Rough figures, taken from calculations and perturbed at random

{"formula": "monoclinic ZrO2", "case": "F on O's site next to F on O's site", "xc": "approximate HSE06", "neutral complex dissociation energy [eV]": -0.64}
{"formula": "wurtzite GaN", "sg": "P63mc", "case": "1NN complex of the Ge_Ga substitutional defect with the Zn-on-Ga substitution", "xc": "approximate HSE06", "pair binding energy for a Fermi level at the valence band's top [eV]": 0.24}
{"formula": "monoclinic HfO2", "case": "N on O's site next to Sn on Hf's site", "xc": "approximate HSE06", "remark": "the host may rearrange around N_O–Sn_Hf(+5); the host may rearrange around N_O(+6); N_O(+6) may not be converged", "binding energy for E_F pinned at the host's own trapped hole's level [eV]": -0.03}
{"formula": "InGaZnO4", "sg": "P2/m", "case": "substitutional Si on the Ga sublattice next to a missing Ga atom, an ordered alloy", "xc": "approximate HSE06", "remark": "the host may rearrange around Si_Ga–v_Ga(+1); Si_Ga–v_Ga can rearrange into a lower defect; the host may rearrange around v_Ga(0); v_Ga can rearrange into a lower defect", "fixed-charge binding energy for Si_Ga(+1) + v_Ga(0) → Si_Ga–v_Ga(+1) [eV]": 0.85}